Estimates, from a fitted model

Columns: ML-estimated energy gap [eV]; ML-estimated Debye temperature [K]; ML-estimated formation enthalpy [eV/atom]
Na4Ga2B4Se4O19 | 4.88 402 -1.9
EuZn0.8Mn0.2B5O10 | 3.68 647 -2.8
InSc(BO3)2 | 5.40 624 -2.9
La0.86Ce0.14P3O9 | 7.47 412 -2.9
ordered GaSi0.5Ge0.5O3 | 4.72 472 -2.3
DyH3Si3O6 | 6.58 384 -2.4
TbGaO3 | 5.03 511 -3.1
AgAl0.96B0.04O2 | 3.14 429 -2.2
YOBr0.88I0.12 | 5.30 250 -3.3
Na3WIO4 | 4.46 231 -2.1
Cs2TiRb2Se4 | 2.49 126 -1.4
Cd(Bi19O29)2 | 2.94 229 -1.2
Sr2Mg3Ta4N10 | 1.90 471 -1.3
Cs0.05Rb0.95F | 10.04 222 -2.9
Pr0.95Tm0.05PO4 | 7.46 477 -3.4
Co2.4Ni0.6O4 | 1.31 476 -1.3
Ni2PN3 | 2.11 646 -0.30
LiNbS2O7 | 3.68 358 -1.9
Sr6Sc2Ti4O17 | 3.43 527 -3.5
Au2Hg3(GeS4)2 | 2.12 160 -0.28
Rb2Hg3I6.8Br1.2 | 2.53 93.2 -0.79
KAgTe | 1.45 172 -0.70
In2Co(AsO4)3 | 2.90 389 -1.6
Ca3In2As4 | 0.94 263 -0.9
PH4Br | 5.27 246 -0.27
RbZn2GaSe2S2 | 2.98 238 -1.1
Be2Zn7Ag2SnS12 | 2.72 318 -0.9
Sr2FeGe2O7 | 2.85 375 -2.4
Cs2Au4O7 | 1.98 176 -0.66
K2SnAs2 | 1.18 184 -0.48
ordered KInTe1.5S0.5 | 1.99 161 -0.9
Na6BaSe4 | 2.77 246 -1.4